Estimated by a model fitted to DFT

| Crystal | Method | Remark | Result |
|---|---|---|---|
| Zr5Al3C (10-10)/RuB2 (110) | ML-r2SCAN+rVV10 | - | work per unit area to separate the interface into two free surfaces 3.8 J/m^2 |
| Au (110)/IrGe4 (10-11) | ML-r2SCAN+rVV10 | - | work per unit area to separate the interface into two free surfaces 2 J/m^2 |
| P21212 Pd7Se4(010) on Pm-3n Nb3Au(100) | ML-r2SCAN+rVV10 | - | work per unit area to separate the interface into two free surfaces 3.9 J/m^2 |
| P-3m1 Ag2F(10-10) on Cmcm ScGe(001) | ML-r2SCAN+rVV10 | - | work per unit area to separate the interface into two free surfaces 2.5 J/m^2 |
| FePd (001)/OsAl2 (001) | ML-r2SCAN+rVV10 | this method failed a lab check: work of separation | work per unit area to separate the interface into two free surfaces 3.9 J/m^2 |
| P63/mmc Ta3AlC2(0001) on Fm-3m Ba2MgWO6(110) | ML-r2SCAN+rVV10 | this method failed a lab check: work of separation | work per unit area to separate the interface into two free surfaces 1.9 J/m^2 |
| Zr2Se (100)/Nb3Te (110) | ML-r2SCAN+rVV10 | - | work per unit area to separate the interface into two free surfaces 2.6 J/m^2 |
| Al(001) on Ti-ended Ti3SiC2(0001) (312 MAX structure) | ML-r2SCAN+rVV10 | this method has passed no lab check, and failed one on pairs that react | reversible work per unit area to separate the interface into two free surfaces 4 J/m^2 |
| MgI2 (0001)/SrCuAs (11-20) | ML-r2SCAN+rVV10 | - | work per unit area to separate the interface into two free surfaces 0.3 J/m^2 |
| Bi2O2Se (103)/AlF3 (11-20) | ML-r2SCAN+rVV10 | - | work per unit area to separate the interface into two free surfaces 0.6 J/m^2 |
| NbGe2 (0001)/trigonal GeO2 (10-10) | ML-r2SCAN+rVV10 | this method failed a lab check: work of separation | work per unit area to separate the interface into two free surfaces 2.5 J/m^2 |
| NbSb2 (20-1)/VRh3 (110) | ML-r2SCAN+rVV10 | - | work per unit area to separate the interface into two free surfaces 3.3 J/m^2 |